Estimated by a model fitted to DFT

When a complex of substitutional lutetium on the aluminum sublattice and a cobalt interstitial in alpha-Al2O3 in R-3c is calculated with ML-HSE06, the binding energy of the pair in charge state +1 is 0.24 eV.
We ran ML-HSE06 on a Mn_Ga substitution next to interstitial O in wurtzite GaN in P63mc (remark: shallow levels aren't counted) and found that its E(0/-1) − E_VBM is 2.09 eV.
When the nearest-neighbour pair of Zr occupying one Ga site and a vacant O site in InGaZnO4 in P2/m (an ordered alloy) is calculated with estimated HSE06, the binding energy (positive if they attract) (between neutral defects) is -0.27 eV.
We ran ML-estimated HSE06 on a single C atom replacing As adjacent to In occupying one Ga site in zinc-blende GaAs and found that its Fermi-level-dependent binding energy at the valence band's top is 0.07 eV.
We ran estimated r2SCAN on S_As + V_As complex in charge state 0 in AlAs in F-43m (zinc-blende) and found that its migration barrier is 2.53 eV.
We ran ML-HSE06 on the Hf_i defect directly beside Al substituting for Hf in monoclinic HfO2 in P21/c and found that its binding energy of the pair in charge state 0 is 1.32 eV.
We ran ML-HSE06 on a nearest-neighbor pair of a Ca atom occupying a B site and substitutional Be on the B sublattice in zinc-blende BAs (remark: shallow levels aren't counted) and found that its transition level below conduction band (0/-1) is 1.16 eV.
When the Cl_Se-Cr_i pair in bulk 2H-WSe2 is calculated with ML-predicted HSE06, the energy released by the reaction Cl_Se(0) + Cr_i(0) → Cl_Se–Cr_i(0) is 0.74 eV.
We ran estimated HSE06 on a vacant Ge site paired with the Te_Ge substitutional defect at nearest-neighbour distance in germanium and found that its pair binding energy at total charge -1 is 2.42 eV.
We ran ML-estimated HSE06 on Cl on O's site next to Nb on Zn's site in wurtzite ZnO in P63mc and found that its binding energy (positive if they attract) (Cl_O(+1) + Nb_Zn(+2) → Cl_O–Nb_Zn(+3)) is -1.19 eV.
When the C_O-Li_i pair in quartz (SiO2) in P3221 is calculated with estimated HSE06 (remark: shallow levels aren't counted), the location of ε(+2/+1) above the valence band edge is 1.26 eV.
When Mg in interstitial configuration, q = 0 in ZrO2 in P21/c (monoclinic) is calculated with estimated r2SCAN, the migration enthalpy is 2.05 eV.
We ran ML-HSE06 on vacancy-mediated Se_O (V_O partner) in the 0 charge state in hexagonal La2O3 and found that its migration enthalpy is 3.02 eV.
We ran surrogate HSE06 on Ni on Ge's site next to interstitial Li in argutite (GeO2) and found that its binding energy in the neutral charge state is 3.22 eV.
We ran surrogate HSE06 on Ga in place of one Si atom next to an Y atom occupying a Si site in diamond cubic Si in Fd-3m and found that its pair binding energy at total charge -1 is 0.49 eV.
When Na on the Si sublattice adjacent to the Sn_Si substitutional defect in zinc-blende SiGe in F-43m (an ordered alloy) is calculated with surrogate HSE06, the binding energy with the Fermi level at the conduction band's bottom is -0.06 eV.
We ran ML-estimated HSE06 on N on the O sublattice with one Sr atom in place of a host Si atom as its nearest neighbour in orthorhombic Si2N2O and found that its binding energy for all-neutral constituents is 1.58 eV.
When the first-neighbour pair formed by the N_i defect and the H interstitial in zinc-blende InP in F-43m is calculated with ML-estimated HSE06, the binding energy (positive if they attract) (Fermi level at the conduction band's bottom) is 1.84 eV.
We ran ML-estimated HSE06 on Zn on C's site next to Zn on C's site in 4H-SiC in P63mc and found that its binding energy (positive if they attract) (between neutral defects) is 1.63 eV.
When the B_C-V_C pair in diamond is calculated with ML-estimated HSE06, the pair binding energy (B_C(-1) + v_C(+1) → B_C–v_C(0)) is 3.13 eV.
When a vacancy of O next to interstitial Mn in MgO in Fm-3m is calculated with ML-HSE06 (remark: shallow levels aren't counted), the transition level above valence band (0/-1) is 6.06 eV.
We ran ML-predicted HSE06 on the Na_Zn-Si_Zn complex in ZnTe in F-43m and found that its binding energy for E_F pinned at the valence band's top is 0.78 eV.
When Zn at a site normally held by Cd immediately neighbouring In on the Cd sublattice in zinc-blende CdTe in F-43m is calculated with ML-predicted HSE06, the binding energy (positive if they attract) (In_Cd(+1) + Zn_Cd(0) → In_Cd–Zn_Cd(+1)) is 0.06 eV.
We ran ML-estimated r2SCAN on Al migration by the interstitial mechanism in In2O3 in Ia-3 (bixbyite, charge +1) and found that its migration barrier is 1.48 eV.
We ran ML-estimated HSE06 on the first-neighbour pair formed by interstitial Co and the Y-on-Ga substitution in β-Ga2O3 in C2/m and found that its binding energy (positive if they attract) (between neutral defects) is 0.05 eV.
We ran ML-predicted r2SCAN on Si_i in charge state +4 in CaF2 in Fm-3m (fluorite-type) and found that its long-range migration barrier is 2.3 eV.
We ran ML-r2SCAN on Ga interstitial, q = +3 in Y3Al5O12 in Ia-3d (garnet) and found that its hopping barrier for long-range diffusion is 0.93 eV.
We ran surrogate r2SCAN on vacancy-mediated Al_N (V_N partner) in WC-type TaN and found that its migration barrier is 5.01 eV.
When Au interstitial in charge state +2 in hafnon, HfSiO4 is calculated with surrogate r2SCAN, the kinetic barrier to long-range diffusion is 0.61 eV.
When F replacing a P atom next to a Li atom at an interstitial site in cubic GaP is calculated with surrogate HSE06 (remark: shallow levels aren't counted), the energy of the +1/-1 transition above the valence band top is 1.45 eV.
When a single B atom replacing Sr next to substitutional B on the Sr site in tetragonal SrTiO3 is calculated with ML-estimated HSE06, the binding energy (positive if they attract) (B_Sr(+1) + B_Sr(+1) → B_Sr–B_Sr(+2)) is 0.37 eV.
When a single Cr interstitial as a nearest neighbour of the Li_i defect in 2H-MoS2 in P63/mmc is calculated with ML-predicted HSE06 (remark: shallow levels aren't counted), the +2/+1 charge-state transition energy above the VBM is 0.84 eV.